Task: estimate the ML-r2SCAN result for zinc manganese selenide (Zn4MnSe5) (space group P63mc) (remark: without LO-TO splitting).
Answer: highest Γ-point phonon frequency 244 1/cm

Q: What does ML-r2SCAN give for ZrWNi6 intermetallic (space group C2/m)?
A: The estimated band gap Eg is 0.0 eV.

Task: estimate the ML-r2SCAN result for amorphous SiO2/HfO2 with a mixed-oxide dipole layer (75% Ga, 25% Li) (remark: a learned potential made the glass; this method failed a lab check; the HfO2 is largely crystalline).
Answer: threshold voltage shift ΔVth -0.30 V

Task: estimate the ML model of the study of a defect (r²SCAN, against HSE06's band edges) result for interstitial H in Al2SiO5 (space group P-1) (remark: further charges may be stable).
Answer: energy of formation of the defect with the Fermi energy at the gap centre, in the growth limit that favours it 1.9 eV

Q: What does an ML model of a dielectric-dependent hybrid+SOC give for the CaZrO3/BaTiO3 interface, coherently strained to (001)-oriented SrTiO3 (remark: this method failed a lab check)?
A: The conduction band lineup (BaTiO3 measured from CaZrO3) is -2.3 eV.

Q: What does ML-r2SCAN give for Hg5Te4Se (space group R3m)?
A: The formation energy is -0.2 eV atom⁻¹.

Task: estimate the ML-r²SCAN with HSE06's shift result for melt-quenched amorphous silicon lanthanum aluminum oxynitride (La/(Si+La+Al) = 0.12, Al/(Si+La+Al) = 0.11, N/(N+O) = 0.41) (remark: a learned potential made the glass; this method failed a lab check).
Answer: estimated Tauc optical gap 5.1 eV

Q: What does ML-r2SCAN give for strontium gold rhodium oxide (Sr3AuRhO6) (space group C2/c) (300 K)?
A: The isotopically pure lattice thermal conductivity is 5 W/(m K).